Surrogate-model predictions for known or invented materials (not simulated directly)

With ML-r2SCAN meta-GGA, we obtain for Ca2GaSbN4 [Pmn21] a high-frequency dielectric constant ε∞ (r2SCAN) of 5.52.
With ML-HSE06 hybrid DFT, we obtain for Ca3SrGe2 [Pmc2_1] an optical dielectric constant of 12.2.
With ML-r2SCAN meta-GGA, we obtain for TiSrBa2SbP3O17 [P-1] an optical dielectric constant of 3.15.
Calculations on ZrGa2MgO6 [R3] with ML-HSE06 hybrid DFT yield an optical dielectric constant of 3.84.
With ML-HSE06 hybrid DFT, we obtain for SmTlS2 [R-3m] an optical dielectric constant of 6.46.
With ML-HSE06 hybrid DFT, we obtain for CoMnFe(PO4)3 [Pm] an optical dielectric constant of 3.57.
Calculations on AgGdO2 [P2_1/c] with ML-HSE06 hybrid DFT yield an optical dielectric constant of 4.71.
Calculations on CuErSe2 [P3m1] with ML-HSE06 hybrid DFT yield an optical dielectric constant of 7.59.
With ML-HSE06, on the structure from r²SCANh, we obtain for Cs2KRbAsPO7 [P3121] an electronic contribution to the relative permittivity at the HSE06 level of 2.41.
With ML-HSE06 hybrid DFT, we obtain for HfNaRbTeO6 [F-43m] an optical dielectric constant of 3.68.
With ML-r2SCAN meta-GGA, we obtain for Mg4Ti4Sn3Ge3O24 [P-1] an optical dielectric constant of 4.26.
With ML-r2SCAN meta-GGA, we obtain for AgRuF6 [P-31c] an optical dielectric constant of 4.05.
With ML-r2SCAN meta-GGA, we obtain for andalusite-type Al2GeO5 an optical dielectric constant of 2.83.
With ML-r2SCAN meta-GGA, we obtain for Cu3Lu3Sb4 [I-43d] a high-frequency dielectric constant ε∞ (r2SCAN) of 24.3.
With ML-HSE06 hybrid DFT, we obtain for Ca2C2Te [R-3m] an optical dielectric constant of 5.48.
Calculations on Mg6TlNaS8 [Fm-3m] with ML-r2SCAN meta-GGA yield a high-frequency dielectric constant ε∞ (r2SCAN) of 5.64.
Calculations on MnCoTb2O6 [Cmcm] with ML-HSE06 hybrid DFT yield an optical dielectric constant of 5.26.
With ML-HSE06 hybrid DFT, we obtain for Cu2Li2O3 [P-1] an optical dielectric constant of 4.19.
With ML-r²SCAN+U and HSE06, we obtain for SrLaCrO4 [I4mm] an optical dielectric constant of 4.38.
Calculations on TiFe2K2O6 [C222_1] with ML-HSE06 hybrid DFT yield an optical dielectric constant of 3.33.
Calculations on ZnB6N6 [P-62m] with ML-HSE06 hybrid DFT yield an optical dielectric constant of 4.49.
Calculations on AlCuLa2O6 [Pmna] with ML-r²SCAN and HSE06 yield an optical dielectric constant of 5.58.
Calculations on C5H8N6O [P-1] with ML-r2SCAN meta-GGA yield an optical dielectric constant of 2.84.
Calculations on Cu3Al13Ta3O30 [C2/m] with ML-HSE06 hybrid DFT yield an optical dielectric constant of 3.45.
With ML-r2SCAN meta-GGA, we obtain for BaZnO2 [Pna21] an optical dielectric constant of 3.90.
With ML-HSE06 hybrid DFT, we obtain for GaY7Te12O48 [R3] an optical dielectric constant of 3.24.
Calculations on GaB3O6 [C2/m] with ML-r²SCANh yield an optical dielectric constant of 2.79.
With ML-r2SCAN meta-GGA, we obtain for Hf3Sr2Te4S4 [P2_12_12_1] an optical dielectric constant of 8.9.
With ML-HSE06 hybrid DFT, we obtain for Sr2CaV6Se9O8 [Cc] an optical dielectric constant of 5.94.
With ML-HSE06 hybrid DFT, we obtain for Ag2Ba2S3 [C2/m] an optical dielectric constant of 5.47.
Calculations on SnMg4Si [R-3m] with ML-HSE06 hybrid DFT yield an optical dielectric constant of 13.6.
With ML-r2SCAN meta-GGA, we obtain for Zr3Ni2S6 [P31m] a high-frequency dielectric constant ε∞ (r2SCAN) of 15.9.